Formula; Symmetry; Theory; Result
Tl₂MoO₄; C2; ML-r2SCAN meta-GGA; estimated aV (lowest direct gap) 3.7 eV
Sr2Pd5Zn4; Fmmm; ML-r2SCAN meta-GGA; C44 36 GPa
Sr₂Au₂Al; C2/c; ML-r2SCAN meta-GGA; average volume per atom 26 Å3/atom
Ca16YGa6Au7; P4/mmm; ML-r2SCAN meta-GGA; 450 nm reflectance 49 %
La₂BeO₄; C2/m; ML-r2SCAN meta-GGA; bulk modulus B 122 GPa
C₁₈H₁₅AlCl₃P; P-1; ML-r²SCAN+rVV10; me* (DOS) 6 m_e
YSc₃Mn₈; P6₃/mmc; ML-r2SCAN meta-GGA; bulk modulus divided by modulus of rigidity 1.09
V3AuSi2; P63/mmc; ML-r2SCAN meta-GGA; interband ε2 at 3 eV 15
SbPtC₂O₄; R-3m; ML-r2SCAN meta-GGA; interband ε2 at 2 eV 2.3
MgAl₂O₄ (110) [Fd-3m] on top of SnO₂ (100) [P4₂/mnm], fit 2; -; ML-r²SCAN+rVV10; minimum distance across the interface d_min 1.8 Å
MoCu₅; Cmmm; ML-r2SCAN meta-GGA; product of resistivity and electron mean free path along the most favourable axis 9 ×10⁻¹⁶ Ω m²
Rb₂AgScCl₆; Fm-3m; ML-r2SCAN meta-GGA; mh* (DOS) 8 m_e